Estimated by a model fitted to DFT

tetragonal NbPd3(112)/D8m W5Si3(110) / ML-estimated r²SCAN+rVV10 / work of interfacial separation: 4.24 J/m^2